Estimates from a network trained on simulations for possibly hypothetical materials:

formula, space group, case, theory, ionization energy [eV]
Li2SiTe3, "C2/c, #15", "(13-3) slab, from the bulk band edges", ML-DFT (r2SCAN), 5.2
In3V2F9, "R-3c, #167", "(10-10) slab, from the bulk band edges", ML-hybrid DFT (HSE06), 6.0